Estimates for ideal, clean interfaces

Compound & Functional & Remark & Result \\
\hline
Hf(0001) on Mo2N(101) (anti-anatase structure) & surrogate r2SCAN+rVV10 & this method has passed no lab check, and failed one on pairs that react & separation work 4.8 J/m² \\
LaZn$_5$(10$\bar{1}$0)/Cr$_2$AlC(10$\bar{1}$0) stack & surrogate r2SCAN+rVV10 & - & ideal work of separation (W$_{sep}$) 2.1 J/m² \\
WSi$_2$(101)/WSe$_2$(0001) stack & surrogate r2SCAN+rVV10 & this method failed a lab check: work of separation & ideal work of separation (W$_{sep}$) 0.33 J/m² \\
LaSF(101)/SrO(100) stack & surrogate r2SCAN+rVV10 & - & ideal work of separation (W$_{sep}$) 0.52 J/m² \\
Bi(0001)/BaZnO$_2$(10$\bar{1}$0) stack & surrogate r2SCAN+rVV10 & this method failed a lab check: work of separation & ideal work of separation (W$_{sep}$) 0.47 J/m² \\
NiSi$_2$(111)/Li(111) stack & surrogate r2SCAN+rVV10 & - & ideal work of separation (W$_{sep}$) 2.23 J/m² \\
Fm-3m Co2FeAl(111) on Fd-3m Ge(100) & surrogate r2SCAN+rVV10 & this method failed a lab check: work of separation & ideal work of separation (W$_{sep}$) 3.52 J/m² \\
Co$_2$MnGa(100)/AlGaAs$_2$(001) [zincblende (100)] stack & surrogate r2SCAN+rVV10 & this method failed a lab check: work of separation & ideal work of separation (W$_{sep}$) 2.36 J/m² \\
Y$_2$C$_3$(100)/Po(100) stack & surrogate r2SCAN+rVV10 & - & ideal work of separation (W$_{sep}$) 1.75 J/m² \\
P4/nmm SnO(001) on P-31m CaSb2O6(10-12) & surrogate r2SCAN+rVV10 & - & ideal work of separation (W$_{sep}$) 0.71 J/m² \\
Mo$_2$N(001)/BaAg$_5$(10$\bar{1}$0) stack & surrogate r2SCAN+rVV10 & - & ideal work of separation (W$_{sep}$) 1.91 J/m² \\
BaI$_2$(100)/Na$_2$HgO$_2$(001) stack & surrogate r2SCAN+rVV10 & - & ideal work of separation (W$_{sep}$) 0.18 J/m² \\